Estimates, from a fitted model

# ML-estimated band-gap energy [eV]; ML-estimated linear thermal expansion coefficient [10⁻⁶ K⁻¹]; ML-estimated static dielectric constant ε_s; ML-estimated bulk modulus K [GPa]; ML-estimated volume per atom [Å^3]
CeOs2H7Li 1.35, 15.7, 19, 73, 9.51
lithium rubidium rhenium oxide (Li0.05Rb0.95ReO4) (I41/a) 4.52, 40.4, 4.9, 19.1, 18.56
Na2BeSnSe4 2.14, 21.0, 11, 27.4, 24.5
titanium cobalt nickel oxide (TiCo0.86Ni0.14O3) 2.23, 9.7, 23, 182, 10.30
PbCl1.8Br0.2 4.21, 27.2, 36, 31.7, 26.4
AsOsSe (P21/c) 0.98, 7.5, 22, 153, 17.52
Ba2YTa0.92Nb0.08O6 4.28, 7.0, 36, 154, 15.03
yttrium indium oxide (Y1.2In0.8O3) (Ia-3) 4.07, 8.2, 12, 158, 14.18
Cu1.7Li0.3CdSiS4 (Pmn21) 2.55, 9.4, 9, 80, 19.34
KMgP0.9Sb0.1 1.68, 21.8, 11, 33.2, 25.8
FeNb2S6 0.89, 12.1, 22, 49.7, 18.61
Bi2YN4F 1.31, 12.8, 34, 84, 15.18
lanthanum yttrium selenide (LaYSe3) (P21/m) 1.62, 12.3, 19, 64, 27.0
cesium gadolinium mercury telluride (CsGdHgTe3) (Cmcm) 1.85, 21.2, 14, 20.8, 37.0
Cs0.98Rb0.02Cd4In5Te12 1.41, 11.9, 12, 21.4, 35.3
PbCo(ClO3)4 3.88, 27.7, 7.2, 27.6, 14.85